Estimates, from a fitted model

# ML-estimated atomic volume [Å³]; ML-estimated fusion temperature [K]
BaCrZrAs2F18 | 15.2 658
Ca1 Cd1 O7 P2 | 12.3 1469
Cd34 Pd3 Te4 Tm4 | 23 1017
Ba1 O6 Rb2 Se2 | 19.2 1066
Ca2 O1 S6 Si2 Zn1 | 21 1298
Cl8 H20 N2 Ni3 O2 P12 | 14.9 460
Ag1 Ge1 Sm1 | 21 1691
Li13Si21Pd6 | 15.3 1103
HoMnMo2O8 | 14.2 1484
CuNi2 | 11.2 1427
Ge1 K2 O5 Ti1 | 15.0 1434
Cu2 Mg2 Na1 O12 P3 | 11.1 1358
Cl10 O1 Rb4 Ru2 | 27 649
Al1 Ga1 O4 Sn1 | 13.9 1413
Br7 Eu2 Rb1 | 33 829
H9 Sb2 Si11 Te2 | 19.9 621